Compound  Space group  Case  Functional  Remark  Result
Ca16Bi31AsO64  Cm  -  ML-r2SCAN+rVV10  -  effective mass of electrons 0.78 mₑ
a-Hf0.68Al0.32OxNy (N/(N+O) = 0.44)  -  -  ML-r2SCAN+rVV10  a learned potential made the glass  mass density 8.29 g/cm³
Br3 Cl2 Fe1 S1 Te1 Y2  No. 15  -  ML-r2SCAN  -  shear modulus G 6.8 GPa
As4 Ba1 Sr5  No. 164  aluminum substitutional on strontium (Al_{Sr})  ML-HSE06  further charges may be stable  charge-state transition level (+1/0) referenced to the VBM 1.31 eV
amorphous Ge24Si19Se57  -  -  an ML model of a learned potential  -  mass density 3.84 g/cm³
W (111)–single-layer BiOI interface  -  -  ML-r2SCAN+rVV10 with HSE06 band edges  this method failed a lab check  n-type barrier height -0.68 eV
As2SiO5  Fddd  (001) surface, from the bulk band edges  ML-HSE06  -  VBM depth below vacuum 6.84 eV
Ga1 Ge1 Se1  No. 166  -  ML-r2SCAN  -  electronic contribution to the dielectric constant from r2SCAN 8.8
a-Si0.82B0.18OxNy (N/(N+O) = 0.08)  -  -  ML-r2SCAN with HSE06's shift  a learned potential made the glass; this method failed a lab check  predicted Eg (Tauc) 6.76 eV
monolayer GaTe on Ni(110)  -  -  ML-r2SCAN+rVV10 with HSE06 band edges  this method failed a lab check  n-type barrier height 0.71 eV
I4/m Nb5Te4(100) on P63/m Ba4Ta2O9(0001)  -  -  ML-r2SCAN+rVV10  this method failed a lab check  ideal work of separation 0.24 J/m²
As2 H2 O8 Ru3  No. 5  -  ML-r2SCAN+rVV10  -  predicted bandgap 0.98 eV